Machine-learning estimates, not calculations

crystal; symmetry; system; theory; remark; result
h-BN; -; complex of manganese replacing a boron atom and titanium on the boron site; ML-predicted HSE06; -; stabilization energy of the pair in Mn_B(-1) + Ti_B(0) → Mn_B–Ti_B(-1) 0.98 eV
InGaZnO4; P2/m; Be on Ga's site next to Na on In's site, an ordered alloy; ML-HSE06; -; binding energy (positive if they attract) (Fermi level at the valence band's top) 0.75 eV
hafnon, HfSiO4; -; Zr at a site normally held by Hf immediately neighbouring one C atom in place of a host Hf atom; estimated HSE06; shallow levels aren't counted; ε(-3/-4) − E_V 6.18 eV
zinc-blende ZnS; -; Ga on S's site next to a vacancy of Zn; ML-HSE06; shallow levels aren't counted; -1/-2 level, VBM-referenced 2.21 eV
polar orthorhombic HfO2; -; interstitial Mn next to interstitial Mn; surrogate HSE06; -; charge-neutral pair binding energy 0.54 eV
silicon; -; Ag_Si-S_Si complex; ML-predicted HSE06; -; complex binding energy for total charge 0 2.31 eV
monoclinic ZrO2; -; Cl_O substitutional defect paired with Li substituting for Zr at nearest-neighbour distance; estimated HSE06; -; binding energy of the pair in charge state -2 2.11 eV
germanium; -; first-neighbour pair formed by the Zn_Ge substitutional defect and the P-on-Ge substitution; ML-HSE06; -; binding energy (positive if they attract) (between neutral defects) 1.65 eV
zinc-blende GaAs; -; B occupying one Ga site paired with a single Ni interstitial at nearest-neighbour distance; ML-predicted HSE06; -; complex binding energy, B_Ga(0) + Ni_i(0) → B_Ga–Ni_i(0) 0.17 eV
orthorhombic Si2N2O; -; substitutional Al on the Si site with the Sc_Si substitutional defect as its nearest neighbour; ML-HSE06; -; complex binding energy with E_F at the conduction band's bottom -0.82 eV
Hf0.5Zr0.5O2 in hafnia's polar orthorhombic form, with Hf and Zr in alternate (001) planes; -; Y on Hf's site next to interstitial N; ML-HSE06; -; fixed-charge binding energy (q = 0) 0.39 eV
2H-MoS2; P63/mmc; V_S-K_i pair; ML-predicted HSE06; shallow levels aren't counted; energy of the 0/-1 transition above the valence band top 0.96 eV
α-Al2O3; -; C on Al's site next to Re on Al's site; ML-HSE06; shallow levels aren't counted; location of ε(+3/+2) above the valence band edge 2.84 eV
beta-Ga2O3; -; interstitial Li with La substituting for Ga as its nearest neighbour; ML-predicted HSE06; -; pair binding energy for a Fermi level at mid-gap 0.14 eV
alpha-GaN; -; Ba at a Ga site paired with an O_N substitution; ML-predicted HSE06; shallow levels aren't counted; CBM-referenced depth of ε(+1/0) 2.63 eV
alpha-quartz SiO2; P3221; Al_Si substitutional defect immediately neighbouring Ca on the Si sublattice; surrogate HSE06; -; binding energy (positive if they attract) (Al_Si(0) + Ca_Si(0) → Al_Si–Ca_Si(0)) 1.92 eV
3C-SiC; -; interstitial Cr and one Cu atom in an interstitial position side by side; ML-HSE06; -; pair binding energy (Cr_i(0) + Cu_i(+1) + e⁻ → Cr_i–Cu_i(0)) 1.16 eV
SnO; -; Ta on interstitial sites [+1], tetragonal; estimated HSE06; -; rate-limiting migration barrier 1.2 eV
zincite (ZnO); -; Mo on the Zn site beside an In_Zn substitution; ML-HSE06; -; energy gain upon In_Zn(+1) + Mo_Zn(+1) → In_Zn–Mo_Zn(+2) -0.41 eV
InP; -; interstitially diffusing Mn [+1], zinc-blende; estimated HSE06; -; migration barrier 0.91 eV
AlN; -; Te_N-V_N pair carrying total charge +4, wurtzite; surrogate HSE06; -; diffusion barrier 3.47 eV
zinc-blende BAs; -; V_As-Li_i complex; ML-HSE06; -; binding energy (attraction positive) for v_As(+1) + Li_i(+1) → v_As–Li_i(+2) 0.48 eV
WS2; P63/mmc; Te in interstitial configuration in charge state -2, bulk 2H; ML-predicted HSE06; -; diffusion barrier 1.35 eV